Rough figures, taken from calculations and perturbed at random

approximate HSE06 run on baddeleyite (ZrO2), V_O-V_O complex finished: transition level above valence band (+1/0) = 4.34 eV
approximate HSE06 run on 2H-WSe2, V_W vacancy beside P at a Se site (remark: P_Se–v_W(0) can rearrange into a lower defect; P_Se–v_W can rearrange into a lower defect) finished: 0/-1 level, VBM-referenced = 0.51 eV
approximate HSE06 run on rock-salt MgO, substitutional F on the O site as a nearest neighbour of B occupying one Mg site (remark: B_Mg–F_O(-2) can rearrange into a lower defect; B_Mg–F_O can rearrange into a lower defect; at or just beyond a band edge in HSE06) finished: E(-1/-2) − E_VBM = 6.73 eV
approximate HSE06 run on CaF2 [Fm-3m], F at an interstitial site immediately neighbouring a single La atom replacing Ca (remark: the host may rearrange around La_Ca–F_i(-1); the host may rearrange around La_Ca–F_i(-2)) finished: -1/-2 level, VBM-referenced = 9.25 eV